Estimated by a model fitted to DFT

crystal & method & remark & work of separation [J m⁻²] \\
\hline
Fd-3m YRh2(100) on Pm-3m ZrRh3(110) & surrogate r²SCAN+rVV10 & - & 3.86 \\
fcc Co (100) deposited on tetragonal Ti₅Se₄ (110) & surrogate r²SCAN+rVV10 & - & 2 \\
α-SrBr₂ (001) deposited on orthorhombic Bi₂S₃ (100) & surrogate r²SCAN+rVV10 & - & 0.43 \\
cubic SnF₃ (110) deposited on monoclinic As₂Se₃ (010) & surrogate r²SCAN+rVV10 & - & 0.22 \\
Im-3m Mo(110) on Pm-3m TbZn(111) & surrogate r²SCAN+rVV10 & - & 3.48 \\
Fm-3m Ir(111) on P-3m1 TiTe2(0001) & surrogate r²SCAN+rVV10 & - & 1.64 \\
P6/mmm HfB2(11-20) on R-3 ZnSnF6(01-12) & surrogate r²SCAN+rVV10 & this method failed a lab check: work of separation & 1.62 \\
orthorhombic PdF₄ (100) deposited on β-PbF₂ (111) & surrogate r²SCAN+rVV10 & - & 1.44 \\
orthorhombic Rb₂PtS₂ (011) deposited on orthorhombic AgCuS (010) & surrogate r²SCAN+rVV10 & - & 0.36 \\
tetragonal AlGaAs₂ (100) [zincblende (110)] deposited on tetragonal ZnSiAs₂ (110) & surrogate r²SCAN+rVV10 & - & 1.88 \\
413 MAX phase AlTi₄N₃ (0001) deposited on cubic SrTiO₃ (110) & surrogate r²SCAN+rVV10 & this method failed a lab check: work of separation & 2.79 \\
P-4m2 InGaAs2(100) [zincblende (110)] on P4/nmm LaSF(001) & surrogate r²SCAN+rVV10 & - & 0.66 \\
P4/mmm TaRu(101) on Fm-3m Mg2Si(110) & surrogate r²SCAN+rVV10 & this method failed a lab check: work of separation & 3.15 \\
orthorhombic GeAsSe (001) deposited on tetragonal Ba₂HfS₄ (001) & surrogate r²SCAN+rVV10 & - & 0.32 \\
Pm-3m TlBr(110) on R-3m RbSmS2(0001) & surrogate r²SCAN+rVV10 & - & 0.31 \\
Pm-3m Sc3InN(110) on P-3m1 SrMg2N2(0001) & surrogate r²SCAN+rVV10 & this method failed a lab check: work of separation & 1.55 \\